Neural-network predictions for possibly hypothetical materials (not calculations).

Mg2Nb4C (Fd-3m, No. 227)
functional: ML-r2SCAN meta-GGA
plasma frequency: 2.39 eV

InNa2Rb3F9 (P-3m1, No. 164)
functional: ML-r²SCAN, from the Fermi surface
mean plasma frequency: 0.47 eV

ZnSe (F-43m, No. 216), Se interstitial
functional: ML-HSE06 hybrid DFT
remark: further charges may be stable
transition level above valence band (+1/0): 0.46 eV

Sr3GeSe4 (Pmm2), (110) surface
functional: ML-r²SCAN+rVV10
surface energy: 0.55 J/m²

PdAg2Zn5 (I4/mmm), (001) surface
functional: ML-r2SCAN meta-GGA
surface energy: 1.08 J/m²

K4CdAs2 (R-3m), interstitial K, in the growth that favours it most
functional: ML-r²SCAN+rVV10 with HSE06 band edges
remark: further charges may be stable
formation energy with Fermi level in mid gap: -0.35 eV

CrInAuTe3 (011) (Cmcm, No. 63)
functional: ML-r²SCAN+rVV10
surface energy: 0.45 J/m²

a-Si-Ge-Te-As (29 at.% Ge, 19 at.% Te and 5 at.% As, balance Si)
functional: ML-r²SCAN with HSE06's shift
remark: a learned potential made the glass; this method failed a lab check
predicted Tauc gap: 0.73 eV